Machine-learning estimates, not calculations

formula  method  remark  work of separation [J m⁻²]
tetragonal Cu2CdSnTe4(101) with a hexagonal AlTi4N3(0001) overlayer  ML-r²SCAN+rVV10  this method failed a lab check: work of separation  3.06